Estimates from a network trained on simulations

[ML-r²SCAN] largely disordered Cd on amorphous HfSiO4 with 7 O/nm² between them (remark: a learned potential made the glass): unrelaxed work of separation = 2.34 J m⁻²
[ML-HSEsol] monoclinic ordered AuAlSe0.5S1.5 [C2]: enthalpy of formation = -0.72 eV atom⁻¹
[ML-HSE06 with spin–orbit coupling] Zn0.125Cd0.125Mg0.75S0.75Se0.25/Zn0.375Cd0.625S heterojunction (substrate: ZnSe0.9375Te0.0625(001)) (remark: this method failed a lab check): Ev(Zn0.125Cd0.125Mg0.75S0.75Se0.25) - Ev(Zn0.375Cd0.625S) = -0.35 eV
[ML-r²SCAN+rVV10] cubic Y2MgS4(100) slab [Fd-3m]: ionization potential (IP) = 5.96 eV
[ML-r²SCAN+rVV10] a-(Al2O3)0.429(ZnO)0.386(SiO2)0.186 (remark: a learned potential made the glass): formation energy per atom (E_form) = -2.81 eV atom⁻¹
[ML-r²SCAN] monoclinic nickel metavanadate(110) slab [C2/c], from the bulk band edges: ionization potential (IP) = 8.78 eV
[ML-r²SCAN+U+rVV10] monoclinic YMoO4(100) slab [C2/m]: E_surf = 1.07 J m⁻²
[ML-r²SCAN] ScZnInRu2Pt [Imma], (100) surface: E_surf = 1.67 J m⁻²
[ML-r²SCAN] Ti4Re6B10C3 [Pmma]: K0 = 326 GPa
[ML-r²SCAN+rVV10 with HSE06 band edges] monoclinic ordered GeTe0.5Se0.5 [Pm], Na atom occupying a Ge lattice site (NaGe), at the allowed chemical potentials that minimize its formation energy (remark: further charges may be stable): ΔHf (EF = E_VBM + Eg/2) = -0.31 eV
[ML-r²SCAN] hexagonal Mn2SbPo(11-21) slab [P-6m2]: E_surf = 0.49 J m⁻²
[ML-r²SCAN+rVV10 with HSE06 band edges] CuAu (101)/ZrSiO4 (100) (zircon type) stack: electron barrier height = 2.21 eV
[ML-r²SCAN with HSE06 band edges] Fe/InAs (110) metal-semiconductor junction (remark: this method failed a lab check): electron barrier height = -0.51 eV
[ML-r²SCAN+rVV10 with HSE06 band edges] ML GaS on a Hf (0001) electrode (remark: this method failed a lab check): electron barrier height = 1.67 eV
[ML-r²SCAN] orthorhombic Co2GaAs [Pmm2]: enthalpy of formation = -0.09 eV atom⁻¹
[ML-r²SCAN with HSE06 band edges] Zr2Ni/ZnO (10-10) metal-semiconductor junction (remark: this method failed a lab check): electron barrier height = -0.25 eV
[ML-r²SCAN+rVV10] a-Sb27Se7S66 (at.%) (remark: a learned potential made the glass): ρ = 3.63 g/cm³
[ML-r²SCAN+rVV10] amorphous La64Ta18Si18 oxide (remark: a learned potential made the glass): ρ = 6.16 g/cm³
[ML-r²SCAN] Ag3InF6 [R-3c] (remark: without LO-TO splitting): highest Γ-point phonon frequency = 491 1/cm
[ML-r²SCAN+rVV10] Pnma Ca2GeO4 (010)/P6_3/mmc Cr2AlC (10-10) stack, coincidence cell 3 (remark: this method failed a lab check): interface separation energy = 1.20 J m⁻²
[ML-r²SCAN] rhombohedral ordered ZnHf0.5Ti0.5N2(01-18) slab [R-3m]: ionization potential (IP) = 4.37 eV
[ML-r²SCAN+rVV10 with HSE06 band edges] PbO [Pbcm], F on O's site (remark: further charges may be stable): charge-state transition level (0/1-) referenced to the VBM = 2.93 eV
[ML-HSE] Na6Ti3Zn6Ga4Au8 [P-1]: estimated bandgap = 0.00 eV
[ML-r²SCAN] molybdenum, dilute Al dopant: solution enthalpy referenced to the pure solute element = -0.65 eV